Surrogate-model predictions

* Os(0001) on K2NiF4-structured Sr2TiO4(001): ML-estimated r2SCAN+rVV10 (remark: this method failed a lab check: a work of adhesion's change between two substrates) interfacial work of separation 0.84 J/m^2
* Fm-3m Co(111) on Pm-3m NdCd(100): ML-estimated r2SCAN+rVV10 interfacial work of separation 3.32 J/m^2